Surrogate-model predictions

ML-predicted HSE06 gives a complex of substitutional aluminum on the hafnium sublattice and lutetium in place of one hafnium atom in monoclinic HfO2 (remark: shallow levels aren't counted) a (0/-2) level measured from the valence band maximum of 1.43 eV.
ML-estimated HSE06 gives a calcium atom occupying an aluminum site next to an extra, interstitial sodium atom in alpha-Al2O3 (remark: shallow levels aren't counted) a transition level for +1/0 relative to the VBM of 0.74 eV.
ML-predicted HSE06 predicts that the In_C-Ti_Si complex in 4H-SiC (P63mc) (remark: shallow levels aren't counted) has a position of the 0/-1 level above the VBM of 1.71 eV.
ML-predicted HSE06 predicts that the Ti_Al-Ni_i pair in wurtzite AlN (remark: shallow levels aren't counted) has an energy of the +1/0 transition above the valence band top of 3.41 eV.